ML-r²SCAN with HSE06 band edges predicts that a Ce atom occupying a Li lattice site in SnLi<sub>6</sub>Ge<sub>2</sub>S<sub>8</sub> (Pbcm, no. 57) (at the chemical potential limit most favorable to the defect) (remark: further charges may be stable) has an E<sub>form</sub> (E<sub>F</sub> at midgap) of 1.95 eV.
ML-r2SCAN gives La<sub>8</sub>Mg<sub>3</sub>Zn<sub>2</sub>Ga<sub>2</sub>Ru (R-3m, no. 166) an elastic shear modulus of 21.9 GPa.
an ML model of the study of a defect (r²SCAN, against HSE06's band edges) predicts that a Rh atom occupying a Sn lattice site in ordered Sn<sub>0.5</sub>Si<sub>0.5</sub>S<sub>2</sub> (I-4, no. 82) (remark: further charges may be stable) has a formation energy of the defect with the Fermi level at mid-gap, under growth conditions that favour it of 2.26 eV.
ML-r²SCAN+rVV10 gives P42/mnm TiO2(100) on Cmcm ZrSi2(010) (remark: this method failed a lab check) a work per unit area to separate the interface into two free surfaces of 2.08 J/m^2.
ML-r²SCAN+rVV10 with HSE06 band edges predicts that the TaN(100)/1L-phosphorene contact (remark: this method failed a lab check) has an n-SBH of 0.36 eV.
ML-r2SCAN gives amorphous Si37Te63 (remark: a learned potential made the glass) a dielectric constant κ (static) of 10.5.
ML-r2SCAN gives the (001) surface of LiNaLaTaO5 (P4/nmm) an ionisation energy of 5.00 eV.
ML-r²SCAN+rVV10 gives TlCrS<sub>2</sub> (R3m, no. 160) a static dielectric constant of 24.9.